{"compound": "O6SnSr2Ti", "space_group": "C2/m, #12", "method": "ML-DFT-HSE06", "electronic part of the relative permittivity (εel)": 4.2}